Values estimated by a neural network for possibly hypothetical materials.

- tetragonal Sn4Ba4P3N3F2 (I4/mmm, no. 139): ML-r²SCAN visible transmittance T_vis at a film thickness of 10 nm 49 %
- Bi2In2Te5 (P-3m1): ML-r2SCAN+rVV10 visible transmittance T_vis at a film thickness of 10 nm 14 %